The ML-estimated temperature of fusion of Mg1 Mo1 S6 Te1 equals 870 kelvin.
> what's the room-temperature ML-estimated melting point of Sm26Pb8In9?
958 kelvin
Re: ML-estimated melting temperature T_m of Cd2 Ce3 I30 Rb6 Tl8
It's 1060 K.
The ML-estimated fusion temperature exhibited by F6 Nd1 Rb3 is 1300 K.
DyW₀.₉₉₄O₀.₀₀₆ sample notes — ML-estimated melting point should be 1801 K.